Neural-network predictions for materials that may not exist (not first-principles results)

| compound | method | remark | formation energy [eV/atom] |
|---|---|---|---|
| amorphous silicon magnesium oxynitride (Si0.83Mg0.17O1.331N0.333) | ML-r2SCAN | a learned potential made the glass | -2.48 |
| amorphous S62La38 oxynitride with 39% N | ML-r2SCAN | a learned potential made the glass | -2.12 |